Surrogate-model predictions

Formula	Functional	Remark	Work of separation per unit area [J m-2]
hexagonal Hf5Ge3 (10-10) grown on tetragonal NdOBr (001)	ML-estimated r2SCAN+rVV10	this method failed a lab check: work of separation	0.71